## Ho2Rh3Si5 [Ibam]
ML-DFT (r2SCAN) results
plasma frequency: 2.7 eV

## MgV₆O₁₅ [No. 8]
ML-r²SCAN+U results
plasma frequency: 0.9 eV

## CaGa₂O₄ (monocalcium gallate) [No. 40]
ML-DFT (r2SCAN) results
static dielectric constant κ: 10

## a-Ga₁₁S₃₉Sb₆Te₄₄
ML-r²SCAN+rVV10 results
remark: a learned potential made the glass
Young modulus: 22 GPa

## CaMg₃O₄ [No. 38]
ML-hybrid DFT (HSE06) results
electronic contribution to the dielectric constant: 3.1

## Li₂MnSiSe₄ [No. 31]
ML-r²SCAN+rVV10 results
enthalpy of formation: -1.0 eV per atom

## Rb3La2NpTe6 [C2/m]
ML-r²SCAN+rVV10 results
CBM effective mass: 0.6 m0

## monolayer ZrSe2 on Hf(0001)
ML-r²SCAN+rVV10 with HSE06 band edges results
remark: this method failed a lab check
electron Schottky barrier: 0.4 eV

## Cs₂PtTeO₆ [No. 164]
ML-r²SCANh results
predicted energy band gap: 3.9 eV

## LaSc₃Zn₄Os₄ [No. 137]
ML-DFT (r2SCAN) results
shear elastic modulus: 53 GPa

## BaGa4Sb2O12 [I4/m]
ML-DFT (r2SCAN) results
mean linear CTE at 300 K: 6 10⁻⁶/K

## Cs2Sr3Mg3Ge2Se10 [P1]
ML-r²SCAN+rVV10 results
CBM effective mass: 1.1 m0

## RbYTe2 [Imm2]
ML-r²SCAN+rVV10 results
CBM effective mass: 0.5 m0

## nickel disilicide (111)–single-layer antimony telluride interface
ML-r²SCAN+rVV10 with HSE06 band edges results
remark: this method failed a lab check
electron Schottky barrier: -0.2 eV

## Ti₇Sn₂₁P₆N₂O₄₄ [No. 84]
ML-DFT (r2SCAN) results
remark: without LO-TO splitting
highest-frequency Γ mode without LO–TO splitting: 1028 1/cm

## a-H₁₈Lu₈₀N₂ (2.280 g/cm3)
ML-r²SCAN+rVV10 results
remark: a learned potential made the glass
Young modulus: 63 GPa

## Sr₁₈Mg₁₂Te₁₅N₁₀ [No. 56]
ML-DFT (r2SCAN) results
static dielectric constant κ: 14

## V3In on amorphous Al2O3
ML-DFT (r2SCAN) results
remark: a learned potential made the glass
unrelaxed W_sep: 1.0 J/m2

## MgPt₂B [No. 63], (010) face
ML-DFT-PBEsol results
specific surface energy: 1.5 J/m2

## C₁₇H₁₃NaN₂O [No. 2]
ML-r²SCAN+rVV10 results
hole mass: 9 m0

## Dy₅TlAs [No. 147]
ML-r²SCAN+rVV10 results
shear elastic modulus: 35 GPa

## BaGe2 [P21/m]
ML-r²SCAN+rVV10 results
plasma frequency: 1.2 eV

## Na(110) on LiNbO3(11−20) (lithium niobate structure)
ML-r²SCAN+rVV10 with HSE06 band edges results
electron Schottky barrier: 0.3 eV

## RhCuGe₄ [No. 15]
ML-DFT (r2SCAN) results
plasma frequency: 3.9 eV

## Li₂O₂ (dilithium peroxide) [No. 194], N(O) center
ML-hybrid DFT (HSE06) results
remark: further charges may be stable
acceptor level (0/1−) above Ev: 3.2 eV

## GdTa₃O₉ [No. 62], (102) face, from the bulk band edges
ML-DFT (r2SCAN) results
ionisation energy: 7.3 eV

## Ga₃Te₃AtF₂ [No. 61]
ML-DFT (r2SCAN) results
shear elastic modulus: 12 GPa

## Sr6Ta6V9PO46 [Pmc21]
ML-GW (G0W0@HSE06) results
predicted energy band gap: 5.1 eV

## La₃GaO₆ [No. 36], Mg(Ga) center
ML-hybrid DFT (HSE06) results
remark: further charges may be stable
acceptor level (0/1−) above Ev: 0.8 eV

## rhombohedral strontium cyanamide (011̄2) deposited on cubic calcium sulfide (100)
ML-r²SCAN+rVV10 results
remark: this method failed a lab check
work of separation (WoS): 0.6 J/m2

## Ti₄Fe₂B₁₁ [No. 166]
ML-DFT (r2SCAN) results
enthalpy of formation: -0.8 eV per atom

## MgBeSn₂O₆ [No. 146]
ML-r²SCAN, quasi-harmonic to first order results
r²SCAN orientation-averaged coefficient of linear thermal expansion at 300 K: 7 10⁻⁶/K